Q: What does ML-DFT (r2SCAN) give for LaB6 on CdSe(0001)?
A: The interface energy is 0.18 J/m².

Q: What does ML-DFT (r2SCAN) give for 6H-SiC(0001) covered by CaGe?
A: The interface energy is 1.86 J/m².

Task: estimate the ML-DFT (r2SCAN) result for La5Si3 on 3C-SiC(001).
Answer: interface energy 1.53 J/m²

Task: estimate the ML-DFT (r2SCAN) result for Si(001) covered by ErZn12.
Answer: interface energy 0.99 J/m²

Q: What does ML-DFT (r2SCAN) give for InGaAs2(001) covered by ZrOs2?
A: The interface energy is 0.53 J/m².

Task: estimate the ML-DFT (r2SCAN) result for Si(001) covered by CoSn2, with Ge segregation.
Answer: interface energy 0.66 J/m²

Q: What does ML-DFT (r2SCAN) give for ScRh3 on ZnO(000-1)?
A: The interface energy is -1.79 J/m².

Q: What does ML-DFT (r2SCAN) give for Si(001) covered by YRh2, with Te segregation?
A: The interface energy is -0.39 J/m².

Q: What does ML-DFT (r2SCAN) give for Si(110) covered by Pd, with In segregation?
A: The interface energy is -3.42 J/m².

Task: estimate the ML-DFT (r2SCAN) result for ZnTe(001) covered by BeCu.
Answer: interface energy 1.33 J/m²

Q: What does ML-DFT (r2SCAN) give for AlP(001) covered by Pt3Zn?
A: The interface energy is -0.12 J/m².

Q: What does ML-DFT (r2SCAN) give for N-terminated diamond(110) covered by YSn3?
A: The interface energy is 4.62 J/m².

Q: What does ML-DFT (r2SCAN) give for ZnS(001) covered by ZrZn2?
A: The interface energy is 0.06 J/m².

Task: estimate the ML-DFT (r2SCAN) result for SiGe(001) covered by Sm.
Answer: interface energy -2.38 J/m²

Q: What does ML-DFT (r2SCAN) give for NiSb2 on Cd2SeTe(001)?
A: The interface energy is 0.76 J/m².

Q: What does ML-DFT (r2SCAN) give for 3C-SiC(001) covered by ScCu2Ga?
A: The interface energy is 1.45 J/m².